Rough figures, taken from calculations and perturbed at random

{"formula": "polar orthorhombic HfO2", "case": "C on the O sublattice and Ti at a site normally held by Hf on neighbouring sites", "xc": "approximate HSE06", "remark": "the host may rearrange around C_O–Ti_Hf(+4); the host may rearrange around C_O(+4)", "energy gain upon C_O(+4) + Ti_Hf(0) → C_O–Ti_Hf(+4) [eV]": 1.22}
{"formula": "theta-Al2O3", "case": "Ga substituting for Al paired with substitutional Mg on the Al sublattice", "xc": "approximate HSE06", "binding energy, neutral complex from neutral partners [eV]": 0.49}